Estimated by a model fitted to DFT

Crystal & Theory & W$_{sep}$ [J m-2] \\
\hline
tetragonal TiAl(101)/hexagonal AuSn(0001) interface & ML-estimated r2SCAN+rVV10 & 2.71 \\
chalcopyrite MgGeAs$_2$(110)/antifluorite Na$_2$O(111) interface & ML-estimated r2SCAN+rVV10 & 0.29 \\